These calculated values have been blurred a little, so none is exact.

The work of separation that approximate r²SCAN+rVV10 assigns to a P6_3/mmc AuSn (10-11)/I4/mmm Ba2HfS4 (001) stack (remark: this method failed a lab check: work of separation) is 0.95 J/m².
With approximate r²SCAN+rVV10, the work of separation for a Pnma NiSi (011)/P-3m1 ZrSe2 (0001) stack (remark: this method failed a lab check: work of separation) is 0.68 J/m².
The work of separation obtained with approximate r²SCAN+rVV10 for polar orthorhombic hafnia-type HfO2 (110) with a Cu3Au (111) overlayer (remark: this method failed a lab check: a work of adhesion's change between two substrates) is about 1.62 J/m².
Our approximate r²SCAN+rVV10 estimate of the work of separation for R-3m Ba3As2O8(0001) on R-3m YOF(0001) is 0.0 J/m².
The value we adopt for the approximate r²SCAN+rVV10 work of separation of Im-3m W(111) on R-3m As(0001) is about 2.62 J/m².
Method: approximate r²SCAN+rVV10; property: work of separation; structure: a P6_3/mmc Mg (10-10)/Pnma TcP3 (100) stack (remark: this method failed a lab check: work of separation); value: 2.29 J/m².
